Calculated results with some random noise added

Within approximate HSE06, Si on Al's site next to a vacancy of N in wurtzite AlN (P63mc) (remark: Si_Al–v_N(+4) may not be converged) is found to have a transition level (4+/2+) above Ev of 0.48 eV. An aluminum atom occupying a silicon lattice site neighboring a fluorine atom occupying an oxygen lattice site (Al(Si)–F(O)) in alpha-quartz silica (P3221, No. 154) was studied in approximate HSE06, where its transition level (0/2-) above Ev equals 6.75 eV. A carbon atom occupying an oxygen lattice site neighboring a silicon atom occupying a zirconium lattice site (C(O)–Si(Zr)) in m-zirconia was studied in approximate HSE06, where its transition level (4+/3+) above Ev equals 2.73 eV. Within approximate HSE06, a carbon atom occupying an oxygen lattice site neighboring an iron atom occupying a gallium lattice site (C(O)–Fe(Ga)) in β-gallium oxide is found to have a transition level (3+/1+) above Ev of 2.24 eV. Sn on Si's site in beta-Si3N4 (P63/m) was studied in approximate HSE06, where its transition level (0/2-) above Ev equals 4.47 eV. Within approximate HSE06, C on B's site next to O on N's site in BN (F-43m) (remark: C_B–O_N(-3) has rearranged away from the named sites; some electrons of C_B–O_N(-3) may be the host's own) is found to have a transition level (1-/3-) above Ev of 6.25 eV. A zirconium atom occupying a hafnium lattice site neighboring a hafnium monovacancy (Zr(Hf)–V(Hf)) in hafnium oxide (Pca21, No. 29) was studied in approximate HSE06 (remark: the host may rearrange around Zr_Hf–v_Hf(-1); Zr_Hf–v_Hf can rearrange into a lower defect), where its double acceptor level (1-/2-) above Ev equals 1.75 eV. Within approximate HSE06, an aluminum atom occupying a gallium lattice site neighboring a gallium monovacancy (Al(Ga)–V(Ga)) in hexagonal gallium nitride is found to have an acceptor level (0/1-) above Ev of 0.95 eV. A boron atom occupying a carbon lattice site neighboring a beryllium atom occupying a silicon lattice site (B(C)–Be(Si)) in 4H-silicon carbide was studied in approximate HSE06 (remark: B_C–Be_Si(+3) can rearrange into a lower defect; B_C–Be_Si(+2) can rearrange into a lower defect; B_C–Be_Si(+2) has rearranged away from the named sites; B_C–Be_Si can rearrange into a lower defect), where its triple donor level (3+/2+) above Ev equals 0.15 eV. Within approximate HSE06, an aluminum atom occupying a lanthanum lattice site neighboring a hafnium atom occupying a lanthanum lattice site (Al(La)–Hf(La)) in A-lanthanum oxide is found to have a transition level (1+/1-) above Ev of 5.14 eV. Hf on Ge's site next to Si on Ge's site in alpha-quartz GeO2 (P3121) was studied in approximate HSE06, where its donor level (1+/0) above Ev equals -0.89 eV. As on C's site next to Sn on C's site in C (Fd-3m) was studied in approximate HSE06 (remark: As_C–Sn_C(0) may not be converged; As_C–Sn_C(-1) may not be converged; at or just beyond a band edge in HSE06), where its acceptor level (0/1-) above Ev equals 5.25 eV.